Learned estimates of DFT results for known or invented materials.

| compound | space group | method | result |
|---|---|---|---|
| MnH28C27BrN5O7 | P2_1/c, monoclinic | ML-r²SCAN+rVV10 | m_e* 7.2 m0 |
| amorphous gallium-tellurium-sulfur (10 at.% Ga, 82 at.% Te and 8 at.% S) | - | an ML model of a learned potential | mass density ρ_m 5.51 g cm⁻³ |
| (001)-oriented SrAl2S4 surface | I422, tetragonal | ML-r²SCAN | E_surf 0.56 J m⁻² |
| Ca3PbS4 | Pmmm, orthorhombic | ML-r²SCAN | high-frequency relative permittivity 6.08 |